Approximate values from a learned model for real and hypothetical materials.

manganese in gold at 500 K was studied in ML-DFT (r2SCAN), where its free energy of segregation to grain boundaries equals 0.0 eV.